GaNbO4 [I41md], interstitial Nb by ML-r²SCAN with HSE06 band edges (remark: further charges may be stable) → trap level Et − Ev (+1/0) 3.27 eV
Mg₃SiO [#62], vacant Si site (Va(Si)) by ML-r²SCAN with HSE06 band edges (remark: further charges may be stable) → trap level Et − Ev (+1/0) 0.58 eV